Output of a DFT surrogate for possibly hypothetical materials

ML-r2SCAN with HSE06 band edges gives a W2B contact on Ga2AsP (001) (remark: this method failed a lab check) an electron barrier of 0.99 eV.

ML-r2SCAN with HSE06 band edges predicts that an AuIn2 contact on ZnTe (001) (remark: this method failed a lab check) has an electron barrier of 1.20 eV.

ML-r2SCAN with HSE06 band edges predicts that a ScGa3 contact on CdSe (10-10) (remark: this method failed a lab check) has an electron barrier of -0.32 eV.

ML-r2SCAN with HSE06 band edges predicts that a TaPd3 contact on In2AsP (001) (remark: this method failed a lab check) has an electron barrier of 0.04 eV.

ML-r2SCAN with HSE06 band edges predicts that a TiNi2Ga contact on Cd2SeTe (001) (remark: this method failed a lab check) has an electron barrier of -0.08 eV.

ML-r2SCAN with HSE06 band edges predicts that a Pd2Ga contact on ZnO (10-10) (remark: this method failed a lab check) has an electron barrier of 0.12 eV.

ML-r2SCAN with HSE06 band edges gives a CoGa3 contact on InP (110) (remark: this method failed a lab check) an electron barrier of 0.32 eV.

ML-r2SCAN with HSE06 band edges gives a MoNi4 contact on SiGe (110) (remark: this method failed a lab check) an electron barrier of 0.71 eV.

ML-r2SCAN with HSE06 band edges predicts that a HfRh3 contact on 6H-SiC (0001) (remark: this method failed a lab check) has an electron barrier of 1.22 eV.

ML-r2SCAN with HSE06 band edges predicts that a LaH2 contact on GaN (0001) (remark: this method failed a lab check) has an electron barrier of 0.27 eV.

ML-r2SCAN with HSE06 band edges gives a TaIr contact on H-terminated diamond (100) (remark: this method failed a lab check) an electron barrier of 4.58 eV.

ML-r2SCAN with HSE06 band edges gives a Mg2Y contact on diamond (100) (remark: this method failed a lab check) an electron barrier of 4.34 eV.